Compound	Symmetry	Functional	Predicted Eg [eV]
LiLa₃Pb₂	No. 174	ML-r2SCAN	0.00
Al₄Ta₄MoSe₁₀	No. 38	ML-rev-vdW-DF2	0.16
YGaSe₃	No. 160	ML-r2SCAN+rVV10	0.70
TaV₅Sb₇P₆	No. 12	ML-r2SCAN	0.00
Sr₂HfZrPt₂	No. 72	ML-r2SCAN	0.00
C₂₈H₂₄MoV₆O₈	No. 2	ML-r2SCAN+rVV10	0.91
Hf₅CoSb₂	No. 140	ML-r2SCAN	0.00
Ni₃CrMo₂O₁₂	No. 2	ML-r2SCAN	1.62